Output of a DFT surrogate for possibly hypothetical materials (not calculations)

According to ML-r²SCAN+D3, a-S-Sb-Ga-Ge (10 at.% Sb, 5 at.% Ga and 5 at.% Ge, balance S) (remark: a learned potential made the glass) has a ΔE_form of -0.10 eV/atom.
At the ML-r²SCAN+D3 level, amorphous Ge7Sb10Se83 (remark: a learned potential made the glass) shows a ΔE_form of -0.02 eV/atom.
At the ML-r2SCAN level, amorphous Si35Al34Sr31 oxide (remark: a learned potential made the glass) shows a ΔE_form of -3.15 eV/atom.
At the ML-r²SCAN+D3 level, amorphous Ge32As18Se27Te23 (remark: a learned potential made the glass) shows a ΔE_form of -0.01 eV/atom.
At the ML-r²SCAN+D3 level, amorphous Ge17Sb21Si9Te46Se7 (remark: a learned potential made the glass) shows a ΔE_form of 0.01 eV/atom.
At the ML-r2SCAN level, amorphous silicon lanthanum aluminum oxide (Si0.48La0.36Al0.16O1.74) (remark: a learned potential made the glass) shows a ΔE_form of -3.28 eV/atom.
At the ML-r²SCAN+D3 level, a-Te-As-Ge (24 at.% As and 16 at.% Ge, balance Te) (remark: a learned potential made the glass) shows a ΔE_form of 0.10 eV/atom.
According to ML-r2SCAN, a-Si17.6Y13.4Ta7.3O39N22.9 (remark: a learned potential made the glass) has a ΔE_form of -2.49 eV/atom.
According to ML-r²SCAN+D3, a-Se-As (41 at.% As, balance Se) (remark: a learned potential made the glass) has a ΔE_form of -0.02 eV/atom.
According to ML-r2SCAN, amorphous 41MgO·39SiO2·20TiO2 (remark: a learned potential made the glass) has a ΔE_form of -2.97 eV/atom.
At the ML-r2SCAN level, a-Si29.9Y3.3Ta3.3O45.2N18.4 (remark: a learned potential made the glass) shows a ΔE_form of -2.35 eV/atom.
According to ML-r2SCAN, amorphous Si59Ta21Ti20 oxynitride with 39% N (remark: a learned potential made the glass) has a ΔE_form of -2.13 eV/atom.
At the ML-r2SCAN level, amorphous Cu79Ta17Al4 oxide (remark: a learned potential made the glass) shows a ΔE_form of -1.95 eV/atom.
At the ML-r²SCAN+D3 level, a-Se-S-As (11 at.% S and 11 at.% As, balance Se) (remark: a learned potential made the glass) shows a ΔE_form of 0.06 eV/atom.
According to ML-r2SCAN, amorphous lanthanum silicon yttrium oxide (La0.51Si0.39Y0.1O1.695) (remark: a learned potential made the glass) has a ΔE_form of -3.46 eV/atom.
According to ML-r2SCAN, a-Si22.3Sr15.2Al4.6O39.9N17.9 (remark: a learned potential made the glass) has a ΔE_form of -2.51 eV/atom.
According to ML-r2SCAN, amorphous silicon yttrium aluminum oxide (Si0.64Y0.24Al0.12O1.82) (remark: a learned potential made the glass) has a ΔE_form of -3.14 eV/atom.
According to ML-r²SCAN+D3, a-Se-Mn-Ge-Ga (36 at.% Mn, 10 at.% Ge and 6 at.% Ga, balance Se) (remark: a learned potential made the glass) has a ΔE_form of -0.70 eV/atom.
According to ML-r2SCAN, amorphous Si59La21Ta20 oxynitride with 34% N (remark: a learned potential made the glass) has a ΔE_form of -2.40 eV/atom.
According to ML-r²SCAN+D3, amorphous As33Ge17Te50 (remark: a learned potential made the glass) has a ΔE_form of 0.10 eV/atom.
At the ML-r²SCAN+D3 level, a-As-Sb-Ge-Si (34 at.% Sb, 19 at.% Ge and 10 at.% Si, balance As) (remark: a learned potential made the glass) shows a ΔE_form of 0.00 eV/atom.
According to ML-r²SCAN+D3, a-Se-Sb-As-Te (27 at.% Sb, 22 at.% As and 14 at.% Te, balance Se) (remark: a learned potential made the glass) has a ΔE_form of -0.05 eV/atom.
At the ML-r2SCAN level, a-Si26.5Sc7Al3.3O52.4N10.7 (remark: a learned potential made the glass) shows a ΔE_form of -2.70 eV/atom.
At the ML-r2SCAN level, a-Si27.6Sc5.9La3.3O51.9N11.4 (remark: a learned potential made the glass) shows a ΔE_form of -2.72 eV/atom.